Output of a DFT surrogate for real and hypothetical materials (not calculations)

At the ML-r2SCAN+rVV10 level, Sr(001) on PtSi(011) (MnP structure) (remark: this method failed a lab check) shows a Young's contact angle of 0 degrees.

According to ML-r2SCAN+rVV10, Pd(001) on TiO2(001) (anatase structure) (remark: this method failed a lab check) has a Young's contact angle of 110 degrees.

According to ML-r2SCAN+rVV10, a Cd(0001)/Sr₂TiO₄(001) stack (remark: this method failed a lab check) has a Young's contact angle of 58 degrees.

According to ML-r2SCAN+rVV10, a Zr(0001)/anatase-type TiO₂(001) stack (remark: this method failed a lab check) has a Young's contact angle of 57 degrees.

At the ML-r2SCAN+rVV10 level, a Ce(001)/anatase-type TiO₂(001) stack (remark: this method failed a lab check) shows a Young's contact angle of 52 degrees.

At the ML-r2SCAN+rVV10 level, W(110) on TaN(10−11) (ε-TaN structure) (remark: this method failed a lab check) shows a Young's contact angle of 85 degrees.

According to ML-r2SCAN+rVV10, a RuAl(110)/ε-TaN-type TaN(101̄1) stack (remark: this method failed a lab check) has a Young's contact angle of 72 degrees.

At the ML-r2SCAN+rVV10 level, a Na(110)/Ti-terminated Ti₂SnC(0001) stack (remark: this method failed a lab check) shows a Young's contact angle of 0 degrees.

At the ML-r2SCAN+rVV10 level, a Ta(110)/Al-terminated Nb₂AlC(0001) stack (remark: this method failed a lab check) shows a Young's contact angle of 63 degrees.

According to ML-r2SCAN+rVV10, a CuZn(110)/MoB(110) stack (remark: this method failed a lab check) has a Young's contact angle of 19 degrees.

According to ML-r2SCAN+rVV10, Cu(001) on MgO(110) (rock salt structure) (remark: this method failed a lab check) has a Young's contact angle of 97 degrees.

At the ML-r2SCAN+rVV10 level, a Rh(111)/V-terminated SrVO₃(001) stack (remark: this method failed a lab check) shows a Young's contact angle of 107 degrees.

According to ML-r2SCAN+rVV10, a Mg(0001)/CeO₂(111) stack (remark: this method failed a lab check) has a Young's contact angle of 8 degrees.

At the ML-r2SCAN+rVV10 level, a Ni(111)/Si-terminated RuSi(111) stack (remark: this method failed a lab check) shows a Young's contact angle of 61 degrees.

According to ML-r2SCAN+rVV10, a CuPd(110)/V-terminated V₂AlC(0001) stack (remark: this method failed a lab check) has a Young's contact angle of 0 degrees.

At the ML-r2SCAN+rVV10 level, a TiN(001)/Ru-terminated RuSi(111) stack (remark: this method failed a lab check) shows a Young's contact angle of 78 degrees.

According to ML-r2SCAN+rVV10, a Zr(0001)/W₂C(101) stack (remark: this method failed a lab check) has a Young's contact angle of 0 degrees.

At the ML-r2SCAN+rVV10 level, a Rh(111)/TiSi-terminated Ti₅Si₃(0001) stack (remark: this method failed a lab check) shows a Young's contact angle of 17 degrees.

According to ML-r2SCAN+rVV10, a Ba(110)/MoN(0001) stack (remark: this method failed a lab check) has a Young's contact angle of 0 degrees.

At the ML-r2SCAN+rVV10 level, an Al₃Sc(111)/TaSi₂(0001) stack (remark: this method failed a lab check) shows a Young's contact angle of 1 degrees.

According to ML-r2SCAN+rVV10, Bi(0001) on Zr-ended SrZrO3(010) (orthorhombic perovskite structure) (remark: this method failed a lab check) has a Young's contact angle of 68 degrees.

At the ML-r2SCAN+rVV10 level, Cr(110) on V-ended V2AlC(0001) (211 MAX structure) (remark: this method failed a lab check) shows a Young's contact angle of 55 degrees.

According to ML-r2SCAN+rVV10, Cu(111) on In2O3(01−12) (corundum structure) (remark: this method failed a lab check) has a Young's contact angle of 95 degrees.

At the ML-r2SCAN+rVV10 level, Bi(0001) on YPO4(100) (zircon structure) (remark: this method failed a lab check) shows a Young's contact angle of 85 degrees.

According to ML-r2SCAN+rVV10, a Ta(110)/Y₂SiO₅(001) stack (remark: this method failed a lab check) has a Young's contact angle of 117 degrees.

According to ML-r2SCAN+rVV10, RuAl(110) on LaGaO3(010) (orthorhombic perovskite structure) (remark: this method failed a lab check) has a Young's contact angle of 97 degrees.

According to ML-r2SCAN+rVV10, Co(0001) on WSi2(101) (molybdenum disilicide structure) (remark: this method failed a lab check) has a Young's contact angle of 55 degrees.

At the ML-r2SCAN+rVV10 level, Ni(111) on N-ended Ti3AlN(111) (antiperovskite structure) (remark: this method failed a lab check) shows a Young's contact angle of 51 degrees.

According to ML-r2SCAN+rVV10, a Be(0001)/W₂C(101) stack (remark: this method failed a lab check) has a Young's contact angle of 32 degrees.

According to ML-r2SCAN+rVV10, Ni(001) on MgGa2O4(001) (spinel structure) (remark: this method failed a lab check) has a Young's contact angle of 124 degrees.

At the ML-r2SCAN+rVV10 level, a Bi(0001)/NbC(110) stack (remark: this method failed a lab check) shows a Young's contact angle of 0 degrees.

At the ML-r2SCAN+rVV10 level, a Pd(111)/B-terminated ScB₂(112̄1) stack (remark: this method failed a lab check) shows a Young's contact angle of 0 degrees.